Machine-learning estimates, not calculations

Task: estimate the surrogate HSE06 result for La substituting for Al paired with a Cl atom at an interstitial site in θ-Al2O3.
Answer: fixed-charge binding energy (q = -1) 0.69 eV